Machine-learning estimates, not calculations

estimated HSE06 run on monoclinic HfO2 (space group P21/c), Br occupying one O site in the first coordination shell of the La_Hf substitutional defect finished: association energy for Br_O(+3) + La_Hf(-1) → Br_O–La_Hf(+2) = 1.21 eV
surrogate HSE06 run on α-Al2O3, one La atom in place of a host Al atom and Be at an interstitial site on neighbouring sites (remark: shallow levels aren't counted) finished: E(+2/0) − E_VBM = 5.89 eV
ML-predicted HSE run on 4H-SiC, pair made of a Be-for-C substitution and a vanadium-for-Si substitution finished: binding energy (positive if they attract) (Be_C(-2) + vanadium_Si(0) → Be_C–vanadium_Si(-2)) = 0.62 eV
ML-predicted HSE06 run on diamond cubic Si (space group Fd-3m), complex of Mg occupying one Si site and one In atom in place of a host Si atom at nearest-neighbour separation finished: energy lowering upon pairing, In_Si(0) + Mg_Si(+1) → In_Si–Mg_Si(+1) = 1.64 eV